Output of a DFT surrogate for possibly hypothetical materials:

[ML-r2SCAN+rVV10] CdSnP14 (No. 62), absolute temperature 300 K: percentage of κ_lat carried by phonon coherences = 6.2